ZrPtO3 in P21/c
functional: ML-r²SCAN
static dielectric constant ε$_0$: 20.2

NaGdMo$_2$O$_8$ in I$\bar{4}$
functional: ML-r²SCAN
static dielectric constant ε$_0$: 12.2

CdSbF$_7$ in Imma
functional: ML-r²SCAN
static dielectric constant ε$_0$: 5.41

Tl$_2$SrTe$_2$ in R$\bar{3}$m
functional: ML-r²SCAN
static dielectric constant ε$_0$: 18.3

P$_2$Te$_3$ in P2$_1$
functional: ML-r2SCAN and r2SCAN+rVV10
static dielectric constant ε$_0$: 14.3

DyPaO$_4$ in I4$_1$/amd
functional: ML-r2SCANh
static dielectric constant ε$_0$: 22.3

CuZnPdO$_4$ in Imma
functional: ML-r2SCAN and HSE06
static dielectric constant ε$_0$: 10.3

ordered In$_{0.5}$Ga$_{0.5}$Te in R3m
functional: ML-r2SCAN and r2SCAN+rVV10
static dielectric constant ε$_0$: 10.8

LiSr$_4$Al$_3$N$_6$ in Im$\bar{3}$m
functional: ML-r²SCAN
static dielectric constant ε$_0$: 18.5

Mg$_4$In$_{16}$Te$_3$P$_{16}$Se in R3m
functional: ML-r2SCAN and r2SCAN+rVV10
static dielectric constant ε$_0$: 11.3

Y$_2$Ti$_3$O$_7$S$_2$ in Cmc2$_1$
functional: ML-r2SCAN+U and HSE06
static dielectric constant ε$_0$: 28.4

Y2MoW2I2O11 in P-1
functional: ML-r²SCAN
static dielectric constant ε$_0$: 10.7